Machine-learning estimates, not calculations

crystal  theory  work of separation [J/m²]
Pm-3m YMg(100) on Fm-3m ThGe(100)  ML-estimated r2SCAN+rVV10  1.98